Estimated by a model fitted to DFT

estimated HSE06 predicts that the complex formed by a lutetium-for-hafnium substitution and the nitrogen interstitial (Lu_Hf–Nᵢ) in monoclinic HfO₂ has a binding energy of the complex (Lu_Hf¹⁻ + Nᵢ⁰ ⇌ (Lu_Hf-Nᵢ)¹⁻, isolated defects minus complex) of 0.23 eV.

ML-estimated HSE06 gives the complex formed by substitutional aluminum and substitutional zinc (AlGe–ZnGe) in diamond-cubic Ge (Fd3̄m, no. 227) a binding energy of the complex (EF at the CBM, isolated defects minus complex) of -0.93 eV.

ML-estimated HSE06 gives the complex formed by a beryllium-for-silicon substitution and the silicon vacancy (BeSi–VSi) in beta-Si₃N₄ a binding energy of the complex (Be_Si¹⁻ + V_Si¹⁻ ⇌ (Be_Si-V_Si)²⁻, isolated defects minus complex) of 0.62 eV.

ML-estimated r2SCAN predicts that antimony hopping between interstitial positions in zinc-blende BAs (q = +1) has a migration barrier of 1.67 eV.

ML-predicted HSE06 gives diffusion of the Cd_Sn-V_Sn complex in rutile SnO₂ (q = -6) a migration barrier of 2.1 eV.

ML-predicted HSE06 predicts that the complex formed by substitutional beryllium and the beryllium interstitial (Be_Si–Beᵢ) in c-Si has a binding energy of the complex (Be_Si²⁻ + Beᵢ²⁺ ⇌ (Be_Si-Beᵢ)⁰, isolated defects minus complex) of 2.3 eV.

ML-predicted HSE06 predicts that the complex formed by an arsenic-for-carbon substitution and the hydrogen interstitial (As_C–Hᵢ) in 3C-SiC (F4̄3m, no. 216) has a binding energy of the complex (EF at the CBM, isolated defects minus complex) of 0.77 eV.

ML-HSE06 gives a nitrogen divacancy (VN–VN) in wurtzite GaN (P6₃mc, no. 186) a binding energy of the complex (V_N¹⁺ + V_N¹⁺ ⇌ (V_N-V_N)²⁺, isolated defects minus complex) of -0.23 eV.

estimated HSE06 predicts that the complex formed by an indium-for-zirconium substitution and a rhenium-for-zirconium substitution (InZr–ReZr) in zircon (ZrSiO₄) (remark: shallow levels aren't counted) has a charge-state transition level (2+/1+) referenced to the VBM of 2.29 eV.

ML-HSE06 gives the complex formed by a barium-for-zirconium substitution and a nitrogen-for-oxygen substitution (BaZr–NO) in ordered Hf₀.₅Zr₀.₅O₂ (Pc, no. 7) (ordered arrangement of the alloy atoms) a binding energy of the complex (Ba_Zr⁰ + N_O³⁺ ⇌ (Ba_Zr-N_O)³⁺, isolated defects minus complex) of 2.5 eV.

ML-predicted HSE06 predicts that the complex formed by an aluminum-for-silicon substitution and the lithium interstitial (Al_Si–Liᵢ) in α-quartz SiO₂ (P3₂21, no. 154) has a binding energy of the complex (Al_Si¹⁻ + Liᵢ¹⁻ ⇌ (Al_Si-Liᵢ)²⁻, isolated defects minus complex) of -0.27 eV.

ML-HSE06 predicts that Re on Al's site next to Ti on Al's site in theta-Al2O3 (C2/m) has a binding energy of the complex (EF at the VBM, isolated defects minus complex) of -1.03 eV.

estimated HSE06 gives the complex formed by a fluorine-for-oxygen substitution and a sodium-for-zirconium substitution (FO–NaZr) in baddeleyite (ZrO₂) a binding energy of the complex (F_O¹⁺ + Na_Zr¹⁺ ⇌ (F_O-Na_Zr)²⁺, isolated defects minus complex) of 0.33 eV.

surrogate r2SCAN gives Br migration by the interstitial mechanism in GeO2 (P42/mnm) (rutile, charge +1) a migration barrier of 0.61 eV.

ML-predicted HSE06 predicts that the complex formed by a strontium-for-calcium substitution and the chromium interstitial (Sr_Ca–Crᵢ) in α-CaF₂ has a binding energy of the complex (Sr_Ca⁰ + Crᵢ⁰ ⇌ (Sr_Ca-Crᵢ)⁰, isolated defects minus complex) of 0.22 eV.

ML-HSE06 gives the complex formed by an arsenic-for-oxygen substitution and a titanium-for-silicon substitution (AsO–TiSi) in zircon-type HfSiO₄ (remark: shallow levels aren't counted) a charge-state transition level (5+/3+) referenced to the VBM of 1.05 eV.

ML-predicted HSE06 predicts that the complex formed by the chromium interstitial and the hydrogen interstitial (Crᵢ–Hᵢ) in beta-Ga₂O₃ (C2/m, no. 12) has a binding energy of the complex (EF at the CBM, isolated defects minus complex) of 0.41 eV.

estimated HSE06 predicts that the complex formed by a carbon-for-lanthanum substitution and a nitrogen-for-oxygen substitution (CLa–NO) in hexagonal La₂O₃ (remark: shallow levels aren't counted) has a charge-state transition level (4-/6-) referenced to the VBM of 4.7 eV.

estimated HSE06 gives a complex of Zn replacing B and Ge replacing B in c-BN (remark: shallow levels aren't counted) a charge-state transition level (1+/0) referenced to the VBM of 0.39 eV.

surrogate HSE06 gives the complex formed by a zinc-for-aluminum substitution and the chromium interstitial (Zn_Al–Crᵢ) in wurtzite AlN a binding energy of the complex (EF at the CBM, isolated defects minus complex) of 0.24 eV.

ML-HSE06 predicts that the complex formed by the hydrogen interstitial and the lithium interstitial (Hᵢ–Liᵢ) in zincite (ZnO) has a binding energy of the complex (EF at midgap, isolated defects minus complex) of -0.34 eV.

surrogate HSE06 predicts that cadmium hopping between interstitial positions in ordered zinc-blende Si₀.₅Ge₀.₅ (q = +2) has a migration barrier of 0.76 eV.

surrogate HSE06 predicts that the complex formed by a calcium-for-titanium substitution and a fluorine-for-oxygen substitution (CaTi–FO) in anatase TiO₂ has a binding energy of the complex (Ca_Ti¹⁺ + F_O¹⁺ ⇌ (Ca_Ti-F_O)²⁺, isolated defects minus complex) of 0.23 eV.

ML-HSE06 gives the complex formed by substitutional boron and the hydrogen interstitial (B_C–Hᵢ) in diamond (C) (remark: shallow levels aren't counted) a charge-state transition level (1-/2-) referenced to the VBM of 5.05 eV.